- Ag3SF [R3]: ML-DFT (r2SCAN) largest shear d 57 pC/N
- K<sub>2</sub>BiF<sub>5</sub> [Pnma]: ML-DFT (r2SCAN) hole mass (along c) 10 m_e